According to ML-HSE06 + SOC, the interface of AlAsSb (81.25% Sb) with GaSb, pseudomorphic on AlSb(001) (remark: this method failed a lab check) has a conduction band offset E_c(GaSb) − E_c(AlAs0.1875Sb0.8125) of -0.4 eV.

According to ML-r²SCAN with HSE06 band edges, a Hf3Si2 contact on Cd2SeTe(001) (remark: this method failed a lab check) has a Schottky barrier Φ_n of 0.0 eV.

According to ML-r2SCAN, a dilute Fe solute in Sn (tin) (I41/amd) has a solution enthalpy referenced to the pure solute element of 1.4 eV.

At the ML-r2SCAN level, Al with O in solid solution (800 K) shows a ΔG_seg at grain boundaries of -0.3 eV.

According to ML-HSE06, the (01-1) surface of Pb2SiO4 (lead orthosilicate) (P-1) (from the bulk band edges) has an ionization potential of 5.9 eV.

At the ML-r²SCAN+rVV10 level, the CdCaS2 (0001) surface (P3m1) shows an ionization potential of 6.1 eV.

According to ML-r2SCAN, Tl2CuAsS4 (C2) has a κ_L (avg., isotopically pure, 300 K, r2SCAN-BTE) of 0.4 W m⁻¹ K⁻¹.

At the ML-r2SCAN level, Bi3U16CaSrSb3 (I-4m2) shows an E_f of -0.3 eV per atom.

At the ML-r2SCAN level, Ru3UCs2O12 (R-3m) shows a modulus of rigidity (G) of 70 GPa.

According to ML-r²SCAN with HSE06 band edges, the point defect Cl_{O} in monocalcium aluminate-II (in the growth that favours it most) (remark: further charges may be stable) has a defect formation enthalpy with the Fermi energy at midgap of 0.9 eV.

According to ML-r²SCAN+rVV10, amorphous Si25.7Ti5.8Zn2.7O65.8 (remark: a learned potential made the glass) has a density ρ of 2.5 g/cc.

According to ML-HSE06, the (001) surface of BaV2O6 (barium metavanadate) (Pmma) (from the bulk band edges) has an ionization potential of 8.1 eV.

According to ML-HSE06 + SOC, the interface of AlP with InAsP (50% P), pseudomorphic on GaSb(001) (remark: this method failed a lab check) has a conduction band offset E_c(InAs0.5P0.5) − E_c(AlP) of -0.2 eV.

At the ML-r²SCAN+rVV10 level, PtTe2(0001)/CdAs2(110) (remark: this method failed a lab check) shows a work of separation of 0.5 J/m².

At the ML-r²SCAN+rVV10 level, amorphous InGaTeSe (atomic ratio In:Ga:Te:Se = 27:19:14:40) (remark: a learned potential made the glass) shows a density ρ of 5.5 g/cc.

At the ML-DD-RSH-CAM level, the point defect Bi_{Sn} in SnBiAgS4 (Imma) (remark: further charges may be stable) shows a charge-state transition level (+/0) referenced to the VBM of 0.4 eV.

According to ML-HSE06 on a learned potential's paths, Zn vacancy (V_{Zn}) diffusion in Zn4S3Se (P-43m) (ion charge: 2, path: the easiest) has a diffusion energy barrier of 1.1 eV.

At the ML-r2SCAN level, the (001) surface of Nd3Gd2O5F5 (P-1) (from the bulk band edges) (remark: 4f levels left out) shows an ionization potential of 6.2 eV.

According to ML-r²SCAN+D3, amorphous Si23As10Ga67 (remark: a learned potential made the glass) has a predicted band gap excluding tail states of 1.7 eV.

According to an ML model of a learned potential, amorphous Sr45Si28La27 oxide has a density ρ of 4.6 g/cc.

At the ML-r2SCAN level, Zr2Ga on O-terminated diamond(110) shows a specific interfacial energy of -4.3 J/m².

At the ML-r2SCAN level, ZnAu2S4O16 (Fdd2) shows a κ_L (avg., isotopically pure, 300 K, r2SCAN-BTE) of 1.2 W m⁻¹ K⁻¹.

At the ML-r2SCAN level, In3GdS6 (P21/m) shows a predicted band gap of 1.6 eV.

At the ML-HSE06+D3 level, Sn10Mo3S18 (Pnma) shows a predicted band gap of 1.0 eV.

At the ML-r²SCAN+rVV10 level, a CoAl(110) coating on graphite-type C(0001) (remark: this method failed a lab check) shows a work of separation of 0.4 J/m².

At the ML-r²SCAN with HSE06 band edges level, the point defect V_{Si} in Ca2BaSi3As6 (Cc) (remark: further charges may be stable) shows a charge-state transition level (+/0) referenced to the VBM of 0.3 eV.

At the ML-r2SCAN level, the GaPd7 (111) surface (P4/mmm) shows an electron work function of 4.9 eV.

According to ML-HSE06, InCoAc2O6 (C2/m) has a predicted band gap of 3.4 eV.

According to ML-r²SCAN+rVV10, Bi2Pt2Ca (P21/m) has a K_0 of 86 GPa.

According to ML-r2SCAN, Pt2CuAl (I4/mmm) has an average linear thermal expansion coefficient at 300 K of 10 ppm/K.

At the ML-r²SCAN with HSE06 band edges level, a FeZn13 contact on Si(110) (remark: this method failed a lab check) shows a Schottky barrier Φ_n of 0.6 eV.

According to ML-r2SCAN, the Ni6Al4Mg10La5 (11-23) surface (R3m) has an electron work function of 3.3 eV.